Machine-learning estimates, not calculations

According to ML-r2SCAN+rVV10, an IrGe4(0001)/InN(0001)A stack (remark: this method failed a lab check: work of separation) has a work of separation of 2.76 J/m².
At the ML-r2SCAN+rVV10 level, Pnma Ir2Si(100) on P6/mmm ThNi2(10-10) shows a work of separation of 5.37 J/m².
According to ML-r2SCAN+rVV10, a CrB(010)/SrTl(111) stack has a work of separation of 2.23 J/m².
According to ML-r2SCAN+rVV10, a TiAl(001)/Nb21S8(110) stack has a work of separation of 3.95 J/m².